These calculated values have been blurred a little, so none is exact.

Property: upper bound on the migration barrier (in all three dimensions); system: interstitial Al diffusion in monoclinic gallium(III) oxide (Ga₂O₃) (C2/m, No. 12, β-phase, +3 charge state); approximate r2SCAN meta-GGA value: 0.97 eV.
Next is a V(110) contact to monolayer phosphorene (remark: the sheet didn't stay whole), where approximate r2SCAN+rVV10 puts the unrelaxed work of separation at about 6.01 J/m².
Based on approximate r2SCAN+rVV10 with HSE06 band edges, the conduction offset (film less substrate) for cubic GaN(110) with a BiFeO₃(11-20) overlayer is estimated at -0.4 eV.
With approximate r2SCAN with HSE06 band edges, the hole barrier for Hf5Ge3 on 4H-SiC(0001) (remark: this method failed its lab check) is 2.39 eV.
The entry for B in place of Si at the interface of GaP on Si(001) (1.69×10¹⁴ per cm²) records the approximate r2SCAN meta-GGA segregation energy (from the interior of Si) as about -0.19 eV.
With the approximate HSE06 hybrid DFT functional, the binding energy (positive if they attract) (Fermi level at the conduction band's bottom) for the Zn(Sn)–Al(Sn) complex in rutile stannic oxide works out to -0.90 eV.
We report the approximate r2SCAN meta-GGA upper bound on the migration barrier (in all three dimensions) for interstitial P diffusion in trigonal lanthana (La₂O₃) (P-3m1, No. 164, hexagonal, -1 charge state) as 1.6 eV.
Approximate HSE06 hybrid DFT predicts the binding energy (positive if they attract) (Sn_Ga(+1) + Ti_Ga(0) → Sn_Ga–Ti_Ga(+1)) for the Ti(Ga)–Sn(Ga) complex in monoclinic gallium(III) oxide to be 0.2 eV.
With the approximate r2SCAN+rVV10 functional, the work of separation for VP(10-10)/Ca(100) works out to 1.85 J/m².
